Eu4OCl6 in P63mc, Eu vacancy (V_Eu) diffusion, ion charge: 2, path: the easiest / ML-r2SCAN+rVV10 on a learned potential's paths / activation energy for migration 1.7 eV
Sc2AuGe in P21/m / ML-r2SCAN meta-GGA / plasma energy ħω_p 2.9 eV